# Learned estimates of DFT results for known or invented materials (not first-principles results)

With ML-r2SCAN meta-GGA, we obtain for NaRhO2 in R-3m a hole polaron stabilization energy of 135 meV.
With ML-r²SCAN+rVV10 and r²SCAN, we obtain for MoSeO in No. 186 a hole polaron stabilization energy of 5 meV.
With ML-r²SCAN+rVV10 and r²SCAN, we obtain for ZrSnW<sub>4</sub>O<sub>16</sub> in No. 65 a hole polaron stabilization energy of 290 meV.
With ML-r2SCAN meta-GGA, we obtain for TeO<sub>3</sub> in No. 63 a hole polaron stabilization energy of 288 meV.
Calculations on Y<sub>2</sub>Zr<sub>2</sub>O<sub>5</sub>S<sub>2</sub> in No. 2 with ML-r2SCAN meta-GGA yield a hole polaron stabilization energy of 155 meV.
Calculations on ScGaS3 in Cmc21 with ML-r²SCAN+rVV10 and r²SCAN yield a hole polaron stabilization energy of 59 meV.
Calculations on Ag<sub>2</sub>Ge<sub>2</sub>Se<sub>2</sub>S<sub>3</sub> in No. 187 with ML-r²SCAN+rVV10 and r²SCAN yield a hole polaron stabilization energy of 22 meV.
With ML-r²SCAN+rVV10 and r²SCAN, we obtain for BiSCl in No. 62 a hole polaron stabilization energy of 66 meV.
With ML-r2SCAN meta-GGA, we obtain for Sr<sub>2</sub>YGaO<sub>5</sub> in No. 74 a hole polaron stabilization energy of 254 meV.
Calculations on KSc<sub>2</sub>O<sub>3</sub> in No. 166 with ML-r2SCAN meta-GGA yield a hole polaron stabilization energy of 162 meV.
Calculations on BiP<sub>2</sub>S<sub>4</sub> in No. 1 with ML-r²SCAN+rVV10 and r²SCAN yield a hole polaron stabilization energy of 49 meV.
With ML-r²SCAN+rVV10 and r²SCAN, we obtain for Al<sub>6</sub>CdSn<sub>2</sub>As<sub>4</sub>S<sub>6</sub> in No. 14 a hole polaron stabilization energy of 41 meV.
With ML-r²SCAN+rVV10 and r²SCAN, we obtain for K2TiSi3O9 in P63/m a hole polaron stabilization energy of 435 meV.
With ML-r2SCAN meta-GGA, we obtain for SrMgZr2N4 in P4mm a hole polaron stabilization energy of 104 meV.
Calculations on As2Te2O9 in Cc with ML-r2SCAN meta-GGA yield a hole polaron stabilization energy of 297 meV.
With ML-r2SCAN meta-GGA, we obtain for CaTiO<sub>3</sub> in No. 167 a hole polaron stabilization energy of 269 meV.